Rough figures, taken from calculations and perturbed at random

compound & space group & system & method & remark & (+/0) donor level below the conduction band [eV] \\
\hline
monoclinic HfO$_2$ & P2$_1$/c & lithium-sulfur pair ($\mathrm{Li_{i}}$–$\mathrm{S_{O}}$) & approximate HSE06 & some electrons of S_O–Li_i(0) may be the host's own; a level of S_O–Li_i may be missing & 1.25 \\